compound  space group  functional  remark  result
ordered Ba3GeTe2.5Se2.5  P21/c  ML-r2SCAN+rVV10  -  average electron effective mass 0.84 m_0
Mg6CoRu3  R32  ML-DFT (r2SCAN)  -  E_form 0.04 eV/atom
Ga3Ag/a-ZrO2  -  ML-DFT (r2SCAN)  a learned potential made the glass  W_sep (unrelaxed) 0.69 J m⁻²
Hf6Co5Rh  C2/m  ML-DFT (r2SCAN)  -  estimated energy band gap 0.00 eV